Machine-learning estimates, not calculations

- monoclinic HfO2, nearest-neighbor pair of an Y atom occupying a Hf site and substitutional B on the Hf sublattice: estimated HSE06 binding energy (positive if they attract) (Fermi level at the host's own trapped hole's level) 1.15 eV
- 4H-SiC, zinc replacing a carbon atom beside carbon substituting for silicon: ML-estimated HSE06 binding energy in the neutral charge state 2.11 eV
- monoclinic ZrO2 (space group P21/c, No. 14), interstitial vanadium paired with calcium on the zirconium site: estimated HSE06 E_bind (energy cost of separating the pair) for n-type limit, EF = Ec -0.04 eV
- α-Al2O3, first-neighbour pair formed by N on the O sublattice and the Ga_Al substitutional defect: surrogate HSE06 stabilization energy of the pair in Ga_Al(0) + N_O(+1) → Ga_Al–N_O(+1) 0.21 eV